Estimates, from a fitted model

# ML-estimated lattice constant [Å]; ML-estimated mean atomic volume [Å³]
Tl4As (space group Pm-3m): 4.929, 29.1
Heusler MnSiNi2: 5.943, 11.62
NaIn2F5 (space group P42/nbc): 7.52, 15.36
Co1.6Ni0.4Zn11 (space group I-43m): 10.14, 13.78
NaH0.74F0.26 (space group Fm-3m): 5.305, 13.96
CaBa2P2 (space group P-3m1): 5.441, 32.7
PmZn (space group Fm-3m): 3.764, 24.0
SmTa2Cu2 (space group P4/nmm): 4.221, 18.21
CdCrFeO4 (space group Fd-3m): 8.61, 11.50
SrAs2 (space group P4/nmm): 6.58, 25.9
Ba2CN2Cl (space group R-3m): 4.812, 23.5
Pd0.7803Zr0.0867Ni1.463Sb (space group F-43m): 8.24, 15.25
Cd4PPt (space group F-43m): 8.58, 20.8
Ce2.4Er0.6SnN0.91O0.08 (space group Pm-3m): 5.048, 24.1
Zn0.93Co0.07O (space group P63mc): 3.359, 11.94
KTa(TiO3)3 (space group P-6c2): 6.91, 14.16